BaHgSi<sub>2</sub>P<sub>4</sub> (I-4, tetragonal) by ML-r2SCAN -> m* (hole polaron) 0.46 m_e
Ca<sub>4</sub>LaMgIn<sub>2</sub>CoNi<sub>4</sub> (Fmmm, orthorhombic) by ML-r2SCAN -> ε<sub>2</sub>^inter(1.25 eV) 26.6
Nb<sub>3</sub>FeC (P2/m, monoclinic) by ML-r2SCAN -> absolute DOS spin polarization at E<sub>F</sub> 0.1 %
Sr<sub>2</sub>RhVO<sub>6</sub> (I4/m, tetragonal), at 300 K by ML-r2SCAN+U -> isochoric heat capacity Cv 2.84 MJ/(m³ K)
SrSm2In2O7 (P42/mnm) by ML-r2SCAN -> ZPE 52.8 meV per atom
Al<sub>2</sub>SiS (I-42d, tetragonal) by ML-r2SCAN -> maximum longitudinal piezoelectric strain constant 1.9 pC/N
AgPbB<sub>5</sub>O<sub>9</sub> (P2<sub>1</sub>/c, monoclinic) by ML-r2SCAN shifted to the HSE06 gap -> direct absorption coefficient at 589 nm 0.0 per μm
TiV<sub>2</sub>Ga<sub>2</sub> (P4/mbm, tetragonal) by ML-r2SCAN -> ε<sub>2</sub>^inter(0.75 eV) 27.8
Ba<sub>3</sub>La<sub>2</sub>Au<sub>2</sub> (C2/m, monoclinic) by ML-r2SCAN -> predicted band gap with SOC 0.00 eV
SrCuCa<sub>3</sub> (Cmmm, orthorhombic) by ML-r2SCAN -> volume 38.4 Å³ per atom
CrNi<sub>2</sub>Cu (Pnma, orthorhombic) by ML-r2SCAN -> energy gain of the FM state over the most stable alternative spin configuration -110 meV per magnetic atom
CrSeH (Cmcm, orthorhombic) by ML-r2SCAN+rVV10 -> electron effective mass along the c axis 0.72 m_e